Machine-learning estimates.

With ML-r2SCAN with HSE06 band edges, we obtain for Mg_{Cu} in Cu2InAlS4 (I-42m, no. 121) (growth conditions giving the lowest defect formation energy) (remark: further charges may be stable) a defect formation energy with EF halfway between the VBM and CBM of 0.3 eV.
With ML-r²SCAN, we obtain for MgAs4S7 (C2/m, no. 12) a r2SCAN-calculated ε_inf of 13.
With ML-HSE06 with spin–orbit coupling, we obtain for the GaAs0.3125P0.6875/Al0.3125Ga0.6875As heterojunction, pseudomorphic on AlAs0.3125P0.6875(001) (remark: this method failed a lab check) a conduction band lineup (Al0.3125Ga0.6875As measured from GaAs0.3125P0.6875) of 0.0 eV.
Calculations on SrMn5Cl12 (C2/m, no. 12) with ML-HSE yield an estimated band gap of 5.0 eV.